Al0.52B0.38Zn0.1O1.45 glass by ML-r²SCAN with HSE06's shift (remark: a learned potential made the glass; this method failed a lab check) → predicted E_Tauc 5.61 eV
Si(001) with a Zr3Cu4Si2 overlayer, with segregated S by ML-r²SCAN with HSE06 band edges (remark: this method failed a lab check) → n-type Schottky barrier 0.26 eV